According to ML-r2SCAN with HSE06 band edges, a Mg atom occupying an In lattice site in In2O3 (space group R-3c) (remark: further charges may be stable) has an acceptor ionization energy (0/-) of 0.98 eV.
At the ML-r2SCAN with HSE06 band edges level, C on F's site in YSeF (space group P21/m) (remark: further charges may be stable) shows an acceptor ionization energy (0/-) of 0.99 eV.
According to ML-DD-RSH-CAM, a F atom occupying a S lattice site in CsTbS4 (space group P4/nbm) (remark: further charges may be stable; 4f levels left out) has an acceptor ionization energy (0/-) of 0.70 eV.
According to ML-DD-RSH-CAM, an As monovacancy in BeSnAs2 (space group I-42d) (remark: further charges may be stable) has an acceptor ionization energy (0/-) of 0.79 eV.
At the ML-DD-RSH-CAM level, a P atom occupying an As lattice site in HgGa4As4Se (space group R3m) (remark: further charges may be stable) shows an acceptor ionization energy (0/-) of 1.13 eV.
According to ML-DD-RSH-CAM, F on O's site in RbNiAsO4 (space group R-3) (remark: further charges may be stable) has an acceptor ionization energy (0/-) of 5.00 eV.
At the ML-DD-RSH-CAM level, Mg on Al's site in Al4SbAs3 (space group P-43m) (remark: further charges may be stable) shows an acceptor ionization energy (0/-) of 0.15 eV.
According to ML-HSE06, Ca on Y's site in YZnPO (space group R-3m) (remark: further charges may be stable) has an acceptor ionization energy (0/-) of 0.01 eV.
According to ML-r2SCAN with HSE06 band edges, a Ta atom occupying a Mo lattice site in BaMoO4 (space group I4_1/a) (remark: further charges may be stable) has an acceptor ionization energy (0/-) of 1.75 eV.
According to ML-HSE06, a Mg atom occupying an Al lattice site in AlF3 (space group R-3c) (remark: further charges may be stable) has an acceptor ionization energy (0/-) of 1.67 eV.
According to ML-r2SCAN with HSE06 band edges, an Ag atom occupying a Si lattice site in Ba2SiO4 (space group Pnma) (remark: further charges may be stable) has an acceptor ionization energy (0/-) of 2.26 eV.
At the ML-HSE06 level, Zn on In's site in InSb (space group P63mc) (remark: further charges may be stable) shows an acceptor ionization energy (0/-) of 0.02 eV.
According to ML-r2SCAN+rVV10 with HSE06 band edges, a N atom occupying a Te lattice site in Mg4Te3S (space group Pmn2_1) (remark: further charges may be stable) has an acceptor ionization energy (0/-) of 0.54 eV.
At the ML-HSE06 level, a Sn atom occupying an As lattice site in AcAsO4 (space group Ccc2) (remark: further charges may be stable) shows an acceptor ionization energy (0/-) of 1.60 eV.
At the ML-r2SCAN with HSE06 band edges level, a K monovacancy in CsK2Ho(NbO4)2 (space group P-3m1) (remark: further charges may be stable; 4f levels left out) shows an acceptor ionization energy (0/-) of 1.28 eV.
At the ML-r2SCAN with HSE06 band edges level, a C atom occupying a P lattice site in Sr3P14 (space group P2_1/c) (remark: further charges may be stable) shows an acceptor ionization energy (0/-) of 0.79 eV.